Machine-learning estimates, not calculations

ML-predicted r2SCAN+rVV10 run on Pm-3m SmRh(110) on Pm-3m Ti3AlN(110) finished: W_sep = 3.44 J/m^2
ML-predicted r2SCAN+rVV10 run on Ni3P(110) with a CrSb(10-10) overlayer finished: W_sep = 1.9 J/m^2
ML-predicted r2SCAN+rVV10 run on Pd(111)/zinc blende-type BN(110) (remark: this method failed its lab check) finished: W_sep = 1.79 J/m^2
ML-predicted r2SCAN+rVV10 run on hexagonal MoTe2(0001) with a ThN(100) overlayer (remark: this method failed a lab check: work of separation) finished: W_sep = 1.07 J/m^2
ML-predicted r2SCAN+rVV10 run on Fm-3m DyH2(111) on Fm-3m Ir(111) finished: W_sep = 3.57 J/m^2
ML-predicted r2SCAN+rVV10 run on FeCo(110) with a PtTe2(0001) overlayer finished: W_sep = 1.91 J/m^2
ML-predicted r2SCAN+rVV10 run on Nb2AlC(10-10) with a PrPt2(110) overlayer finished: W_sep = 2.78 J/m^2
ML-predicted r2SCAN+rVV10 run on Pnma Ni2Si(001) on Pnma Sr3SiO(100) (remark: this method failed a lab check: work of separation) finished: W_sep = 1.9 J/m^2
ML-predicted r2SCAN+rVV10 run on SrO(100) with a BaTe2(101) overlayer finished: W_sep = 0.51 J/m^2
ML-predicted r2SCAN+rVV10 run on P63/mmc Zr(0001) on I-42d CuPN2(100) (remark: this method failed a lab check: work of separation) finished: W_sep = 4.28 J/m^2
ML-predicted r2SCAN+rVV10 run on Cmcm CaSO4(100) on P63/mmc SrIn2P2(0001) finished: W_sep = 0.51 J/m^2
ML-predicted r2SCAN+rVV10 run on TbN(100) with a ZnAs2(100) overlayer finished: W_sep = 0.8 J/m^2
ML-predicted r2SCAN+rVV10 run on Fm-3m TaN(100) on Fm-3m HgPo(100) finished: W_sep = 2 J/m^2
ML-predicted r2SCAN+rVV10 run on TmMg(100) with a CuAl(001) overlayer finished: W_sep = 3.21 J/m^2
ML-predicted r2SCAN+rVV10 run on AlInAs2(100) [zincblende (110)] with a Mo3B2(201) overlayer (remark: this method failed a lab check: work of separation) finished: W_sep = 2.2 J/m^2